# Surrogate-model predictions for possibly hypothetical materials (not first-principles results)

ML-r2SCAN meta-GGA run on TiTa₃N₆ [P2₁/m, #11] finished: volumetric mass density = 10.5 g/cm^3
ML-r2SCAN+rVV10 run on Sr₂Eu₂In₂Te [P6₃/mmc, #194] finished: volumetric mass density = 5.81 g/cm^3